These calculated values have been blurred a little, so none is exact

wurtzite GaN, 1NN complex of Mg at a site normally held by Ga with substitutional Mg on the Ga site by approximate HSE06 -> charge-conserving binding energy for Mg_Ga(-1) + Mg_Ga(0) → Mg_Ga–Mg_Ga(-1) 0.45 eV
3C-SiC (space group F-43m), B on C's site next to B on C's site by approximate HSE06 -> -1/-2 thermodynamic level (from VBM) 1.77 eV
diamond cubic Si (space group Fd-3m), nearest-neighbour pair of an interstitial H atom and substitutional P on the Si site by approximate HSE06 -> binding energy (positive if they attract) (Fermi level at the conduction band's bottom) 1.3 eV
monoclinic HfO2 (space group P21/c), one N atom in place of a host O atom directly beside Mg on the Hf sublattice by approximate HSE06 -> binding energy (positive if they attract) (Mg_Hf(-2) + N_O(-1) → Mg_Hf–N_O(-3)) -0.6 eV
α-Al2O3, Si atom occupying an Al site paired with an Al vacancy by approximate HSE06 (remark: Si_Al–v_Al can rearrange into a lower defect; v_Al can rearrange into a lower defect) -> binding energy (positive if they attract) (Si_Al(+1) + v_Al(-3) → Si_Al–v_Al(-2)) 1.89 eV
β-Ga2O3, O_i-O_i complex by approximate HSE06 -> binding energy for E_F pinned at the host's own trapped hole's level 0.05 eV